Estimates for ideal, clean interfaces

1. film of Hf₅Te₄(110) on YAg(110): surrogate r2SCAN+rVV10 interface separation energy 1.55 J m-2
2. film of LaRh(010) on MoP(101̄0): surrogate r2SCAN+rVV10 interface separation energy 2.51 J m-2
3. film of Tm(0001) on Rb₂TeCl₆(111): surrogate r2SCAN+rVV10 (remark: this method failed a lab check: work of separation) interface separation energy 2.18 J m-2
4. film of Ca(111) on K₂PdCl₆(111): surrogate r2SCAN+rVV10 (remark: this method failed a lab check: work of separation) interface separation energy 3.46 J m-2